ML-r²SCAN+rVV10 predicts that amorphous Ba53Te47 oxide (remark: a learned potential made the glass) has a Young's modulus of 31.5 GPa.